Output of a DFT surrogate for materials that may not exist (not calculations)

We ran ML-DFT-r2SCAN on amorphous Sr20.1Si14.7Mg11O41.7N12.5 (remark: a learned potential made the glass) and found that its formation energy is -2.58 eV/atom.